Output of a DFT surrogate for real and hypothetical materials (not first-principles results):

Q: What does ML-r²SCAN give for CaMg4Rh2 [P42/mnm]?
A: The optical reflectivity R at 450 nm is 59.3 %.

Task: estimate the ML-r²SCAN result for Co2 Nb15 Rh3 V10 [Cmmm] (remark: probably metallic, and in good metals electrons carry most of the heat).
Answer: glass limit of κ_lat 1.03 W/m-K